Estimates, from a fitted model

# ML-estimated room-temperature thermal conductivity [W/(m K)]; ML-estimated volume modulus [GPa]; ML-estimated volume per atom [Å³]; ML-estimated shear modulus [GPa]; ML-estimated Debye θ [kelvin]
Rb4Sr3Te2Se3: 1.18, 23, 38.7, 12.1, 170
TiCrSb: 4.83, 100, 17.27, 55, 333
CoEu3: 1.28, 20, 34.0, 10.4, 134
Tl0.08InCu0.88Ag0.02Te2 [I-42d]: 2.22, 40, 30.0, 18.3, 188
K2TiO3: 2.32, 53, 16.61, 23.7, 368
LiY0.12Lu0.88F4: 3.98, 90, 11.64, 35.4, 364
BeGeAs2: 37.1, 78, 19.59, 55, 410
CoSiSe3: 3.82, 38, 21.4, 20.9, 226